* junction between GaAsP (P content 12.5%) and InAlP (In content 18.75%), coherently strained to (001)-oriented GaAs: ML-HSE06+SOC (remark: this method failed a lab check) conduction band step from the first layer to the second layer -0.20 eV